Machine-learning estimates, not calculations

## wurtzite BeO (space group P63mc), nearest-neighbour configuration of an empty Be lattice site and one Li atom in an interstitial position
surrogate HSE06 results
binding energy when E_F lies at mid-gap: 3.17 eV

## cubic BN, Ga replacing a B atom beside a F atom occupying a N site
ML-estimated HSE06 results
binding energy (positive if they attract) (F_N(0) + Ga_B(0) → F_N–Ga_B(0)): 1.71 eV

## corundum (Al2O3), C on O's site next to Li on Al's site
estimated HSE06 results
binding energy (positive if they attract) (between neutral defects): 5.65 eV

## rutile SnO2 (space group P42/mnm), Ta-on-Sn substitution directly beside the Li interstitial
surrogate HSE06 results
binding energy (positive if they attract) (between neutral defects): -0.31 eV

## sinoite (Si2N2O), Sn occupying one Si site with a single Ni interstitial as its nearest neighbour
surrogate HSE06 results
complex binding energy for total charge 0: 0.61 eV

## 4H-SiC, Si_C-Sn_Si pair
estimated HSE06 results
binding energy for E_F pinned at the conduction band's bottom: -0.14 eV

## MgO (space group Fm-3m), complex of As substituting for O and Re occupying one Mg site at nearest-neighbour separation
ML-estimated HSE06 results
complex binding energy for total charge 0: 1.64 eV

## wurtzite ZnO (space group P63mc), substitutional Fe on the Zn sublattice paired with P on the O site
estimated HSE06 results
binding energy (attraction positive) for Fe_Zn(+1) + P_O(0) → Fe_Zn–P_O(+1): 1.05 eV

## α-quartz SiO2, B_Si-Cd_Si complex
ML-estimated HSE06 results
binding energy (positive if they attract) (between neutral defects): 1.72 eV

## zinc-blende ZnS (space group F-43m), Ti atom occupying a Zn site paired with substitutional Y on the Zn sublattice
ML-estimated HSE06 results
binding energy (positive if they attract) (Ti_Zn(+2) + Y_Zn(+1) → Ti_Zn–Y_Zn(+3)): -0.66 eV

## zinc-blende ZnSe (space group F-43m), interstitial Cu next to interstitial Se
ML-HSE06 results
binding energy with the Fermi level at the conduction band's bottom: 0.51 eV

## bixbyite In2O3, Zn_In-V_O pair
surrogate HSE06 results
binding energy (positive if they attract) (between neutral defects): 3.15 eV